These calculated values have been blurred a little, so none is exact

{"compound": "Y2O3", "space_group": "Ia-3", "system": "palladium migration by the interstitial mechanism, bixbyite, charge 0", "method": "approximate HSE06", "long-range migration barrier (in all three dimensions) [eV]": 0.28}
{"compound": "wurtzite GaN", "system": "nearest-neighbour pair of the N interstitial and In on the Ga sublattice", "method": "approximate HSE06", "association energy for In_Ga(0) + N_i(0) → In_Ga–N_i(0) [eV]": -0.03}
{"compound": "bulk 2H-WS2", "system": "Nb_W-V_W complex", "method": "approximate HSE06", "E(-1/-2) − E_VBM [eV]": 0.79}
{"compound": "litharge-type SnO", "system": "complex of substitutional fluorine on the oxygen sublattice and nitrogen in place of one oxygen atom", "method": "approximate HSE06", "binding energy (Fermi level at the conduction band's bottom) [eV]": 0.12}
{"compound": "SiGe, ordered as zinc blende (the real alloy is random)", "system": "V_Si-H_i complex", "method": "approximate HSE06", "complex binding energy with E_F at the valence band's top [eV]": 1.35}
{"compound": "α-Al2O3", "system": "nearest-neighbor pair of N replacing an O atom and a Ca atom occupying an Al site", "method": "approximate HSE06", "E_C − ε(-1/-2) [eV]": 3.95}
{"compound": "InGaZnO4", "space_group": "P2/m", "system": "complex of a single Ga vacancy and the V_O defect at nearest-neighbour separation, an ordered alloy", "method": "approximate HSE06", "remark": "the host may rearrange around v_Ga(0); v_Ga can rearrange into a lower defect", "binding energy of the neutral pair [eV]": 4.78}
{"compound": "bulk hexagonal BN", "system": "+2 state of Mg atom at an interstitial site", "method": "approximate r2SCAN", "kinetic barrier to long-range diffusion (within the (0 0 1) plane) [eV]": 0.34}